# Neural-network predictions for materials that may not exist

Calculations on Cd4OSeS2(102) surface (I-42m) (from the bulk band edges) with ML-r²SCAN+rVV10 yield an E$_{vac}$ − E$_{VBM}$ of 6.2 eV.
With ML-r2SCAN, we obtain for the (001) orthorhombic Ca$_2$VN$_3$ surface (Cmce, #64) (from the bulk band edges) an E$_{vac}$ − E$_{VBM}$ of 4.8 eV.
With ML-HSE06, we obtain for the (112) surface of InAlSb2 (P-4m2) (from the bulk band edges) an E$_{vac}$ − E$_{VBM}$ of 5.0 eV.
Calculations on the (102) tetragonal In$_4$GeAs$_2$Te surface (I$\bar{4}$2m, #121) (from the bulk band edges) with ML-HSE06 yield an E$_{vac}$ − E$_{VBM}$ of 5.1 eV.
With ML-HSE06, we obtain for the (010) monoclinic Zn$_2$MnV$_2$O$_8$ surface (C2/c, #15) (from the bulk band edges) an E$_{vac}$ − E$_{VBM}$ of 6.9 eV.
With ML-HSE06, we obtain for the (10$\bar{1}$3) hexagonal K$_3$LuSi$_2$O$_7$ surface (P6$_3$/mmc, #194) (from the bulk band edges) an E$_{vac}$ − E$_{VBM}$ of 5.5 eV.
Calculations on the (11$\bar{3}$) monoclinic AgCuZrTe$_3$ surface (C2/m, #12) (from the bulk band edges) with ML-r²SCAN+rVV10 yield an E$_{vac}$ − E$_{VBM}$ of 4.8 eV.
With ML-HSE06, we obtain for the (10$\bar{1}$1) rhombohedral NaBa$_3$BiO$_6$ surface (R$\bar{3}$c, #167) (from the bulk band edges) an E$_{vac}$ − E$_{VBM}$ of 4.9 eV.